* AlRh₂Mg₂ (No. 71): ML-DFT-r2SCAN imaginary part of the interband dielectric function at 3 eV 9.7